orthorhombic Hf3AlN(010)/cubic C(111)
functional: ML-r2SCAN+rVV10 with HSE06 band edges
remark: this method failed a lab check
hole barrier height: 1.09 eV

I4/mmm In(110) on Immm Rb2PtS2(011)
functional: ML-r2SCAN+rVV10 with HSE06 band edges
remark: this method failed a lab check
hole barrier height: 1.22 eV